Estimated by a model fitted to DFT

| Formula | Symmetry | Case | Theory | Result |
|---|---|---|---|---|
| wurtzite AlN | P63mc | Nb-on-Al substitution adjacent to one Sc atom in place of a host Al atom | estimated HSE06 | neutral complex dissociation energy 0.31 eV |
| anatase TiO2 | I41/amd | Al replacing a Ti atom next to Y in place of one Ti atom | surrogate HSE06 | neutral-state association energy 0.81 eV |
| Hf0.5Zr0.5O2 in hafnia's polar orthorhombic form, with Hf and Zr in alternate (001) planes | - | B on Hf's site next to W on Hf's site | surrogate HSE06 | binding energy of the 0 complex 0.6 eV |
| ZnTe | F-43m | P occupying one Te site directly beside Si on the Zn sublattice | ML-estimated HSE06 | binding energy associated with P_Te(-1) + Si_Zn(0) → P_Te–Si_Zn(-1) 0.4 eV |
| diamond | - | substitutional Sn on the C site paired with Br at a site normally held by C at nearest-neighbour distance | ML-HSE06 | charge-conserving binding energy for Br_C(0) + Sn_C(0) → Br_C–Sn_C(0) 0.41 eV |
| zinc-blende InP | - | La at an In site next to substitutional N on the P sublattice | ML-predicted HSE06 | E_B (neutral) 0.47 eV |
| β-Si3N4 | P63/m | complex of a P atom occupying a Si site and Sn on the Si site | ML-estimated HSE06 | energy released by the reaction P_Si(-3) + Sn_Si(-2) → P_Si–Sn_Si(-5) -1.33 eV |
| bixbyite In2O3 | - | interstitial N and an extra Mn atom between lattice sites on neighbouring sites | surrogate HSE06 | neutral-state association energy 1.73 eV |
| ZB GaAs | - | first-neighbour pair formed by Sn occupying one Ga site and the N_i defect | surrogate HSE06 | binding energy (positive if they attract) (Sn_Ga(+1) + N_i(0) → Sn_Ga–N_i(+1)) 0.1 eV |
| hexagonal La2O3 | P-3m1 | nearest-neighbour pair of In substituting for La and Cl at an interstitial site | estimated HSE06 | binding energy with the Fermi level at the conduction band's bottom 0.42 eV |
| β-Ga2O3 | C2/m | first-neighbour pair formed by I occupying one O site and Zn at a site normally held by Ga | ML-predicted HSE06 | binding energy for I_O(+3) + Zn_Ga(+1) → I_O–Zn_Ga(+4) 1.76 eV |
| BN | F-43m | vacant N site paired with interstitial Fe | ML-HSE06 | binding energy (attraction positive) for v_N(+1) + Fe_i(+1) → v_N–Fe_i(+2) 0.95 eV |
| 4H-silicon carbide | No. 186 | interstitial vanadium atom paired with a silicon-on-carbon antisite defect | estimated HSE | pairing energy ((Si<sub>C</sub>–vanadium<sub>i</sub>)<sup>2+</sup> from Si<sub>C</sub><sup>0</sup> + vanadium<sub>i</sub><sup>2+</sup>, energy cost of separating the pair) 0.99 eV |
| zinc-blende GaSb | F-43m | P_Sb-C_i pair | ML-HSE06 | binding energy of the pair in charge state 0 0.86 eV |
| wurtzite GaN | - | complex of S replacing a N atom and the Ga vacancy | ML-HSE06 | complex binding energy for total charge 0 2.24 eV |
| wurtzite ZnO | P63mc | substitutional Sr on the Zn site with La on the Zn sublattice as its nearest neighbour | estimated HSE06 | binding energy (attraction positive) for La_Zn(+1) + Sr_Zn(0) → La_Zn–Sr_Zn(+1) -0.01 eV |
| o-HfO2 | Pca21 | Co interstitial immediately neighbouring S at a site normally held by O | surrogate HSE06 | binding energy associated with S_O(+2) + Co_i(+3) → S_O–Co_i(+5) -0.42 eV |
| rhombohedral LaAlO3 | - | La at a site normally held by O directly beside a vacant Al site | ML-HSE06 | Fermi-level-dependent binding energy at mid-gap 4.65 eV |
| cubic CdTe | - | complex of In substituting for Cd and one K atom in an interstitial position at nearest-neighbour separation | ML-HSE06 | binding energy, neutral complex from neutral partners -0.27 eV |
| SiGe, ordered as zinc blende (the real alloy is random) | - | nearest-neighbour configuration of Sb substituting for Si and the K_i defect | surrogate HSE06 | reaction energy gain for Sb_Si(+1) + K_i(+1) + 2 e⁻ → Sb_Si–K_i(0) 0.03 eV |
| α-Al2O3 | R-3c | single Cu interstitial as a nearest neighbour of Ta on the Al sublattice | ML-HSE06 | reaction energy gain for Ta_Al(-2) + Cu_i(-1) → Ta_Al–Cu_i(-3) 1.61 eV |
| rock-salt MgO | - | C occupying one Mg site as a nearest neighbour of substitutional B on the Mg site | ML-HSE06 | binding energy (positive if they attract) (B_Mg(+1) + C_Mg(0) → B_Mg–C_Mg(+1)) 2.6 eV |
| bulk 2H-MoS2 | - | single Li interstitial directly beside O occupying one S site | ML-predicted HSE06 | Fermi-level-dependent binding energy at the conduction band's bottom 0.09 eV |
| argutite (GeO2) | - | substitutional Na on the Ge site adjacent to the Fe interstitial | ML-HSE06 | binding energy (positive if they attract) (Na_Ge(-3) + Fe_i(+1) → Na_Ge–Fe_i(-2)) 1.9 eV |
| C-type Sc2O3 | - | Nb on Sc's site next to Zr on Sc's site | ML-predicted HSE06 | binding energy associated with Nb_Sc(0) + Zr_Sc(-1) → Nb_Sc–Zr_Sc(-1) 0.48 eV |
| diamond cubic Si | Fd-3m | interstitial Cl in the first coordination shell of substitutional Ga on the Si site | surrogate HSE06 | binding energy (Fermi level at the valence band's top) 0.76 eV |
| Ge-I | - | Zn_Ge-O_i complex | surrogate HSE06 | binding energy of the neutral pair 0.21 eV |
| α-quartz SiO2 | P3221 | Fe_Si-Ge_Si complex | ML-HSE06 | binding energy (positive if they attract) (Fermi level at the valence band's top) 0.03 eV |